Estimated by a model fitted to DFT

According to estimated HSE06, La on Al's site next to interstitial F in theta-Al2O3 [C2/m] (remark: shallow levels aren't counted) has a transition level below conduction band (0/-1) of 4.95 eV. At the ML-HSE06 level, a nearest-neighbor I_As–Y_Ga pair in zincblende gallium(III) arsenide [F-43m] shows a binding energy (positive if they attract) (Fermi level at mid-gap) of 0.18 eV. At the ML-predicted HSE06 level, P on Si's site next to Zr on Si's site in β-Si3N4 [P63/m] (remark: shallow levels aren't counted) shows a transition level above valence band (-2/-3) of 5 eV. At the estimated HSE06 level, a nearest-neighbor Sn_In–Fe_i pair in IGZO (InGaZnO4) [P2/m] (compositionally ordered alloy) shows a binding energy (positive if they attract) (Sn_In(+1) + Fe_i(+1) → Sn_In–Fe_i(+2)) of -0.45 eV.